According to ML-r2SCAN+rVV10, non-crystalline Sb₅₀Al₄₄Ge₆ (remark: a learned potential made the glass) has a ΔE_form of -0.1 eV atom⁻¹. According to ML-r2SCAN+rVV10, non-crystalline In₂O₃-SnO₂-ZnO (26.9 mol% SnO₂ and 23.9 mol% ZnO, balance In₂O₃) (remark: a learned potential made the glass) has a ΔE_form of -1.7 eV atom⁻¹. At the ML-r2SCAN+rVV10 level, amorphous Si90Na10 oxide (remark: a learned potential made the glass) shows a ΔE_form of -2.9 eV atom⁻¹. According to ML-r2SCAN+rVV10, non-crystalline Se₆₄Si₂₉S₇ (remark: a learned potential made the glass) has a ΔE_form of -0.4 eV atom⁻¹. At the ML-r2SCAN+rVV10 level, non-crystalline SnO₂-MgO-ZnO (molar ratio 61:28:11) (remark: a learned potential made the glass) shows a ΔE_form of -2.0 eV atom⁻¹. According to ML-r2SCAN+rVV10, non-crystalline SnO₂-CaO-In₂O₃ (molar ratio 76.6:17:6.4) (remark: a learned potential made the glass) has a ΔE_form of -1.9 eV atom⁻¹. According to ML-r2SCAN+rVV10, non-crystalline Al₀.₈₅Si₀.₁₅O₀.₉₈N₀.₄ (remark: a learned potential made the glass) has a ΔE_form of -2.6 eV atom⁻¹. At the ML-r2SCAN+rVV10 level, non-crystalline Se₈₆As₉Si₅ (remark: a learned potential made the glass) shows a ΔE_form of 0.0 eV atom⁻¹.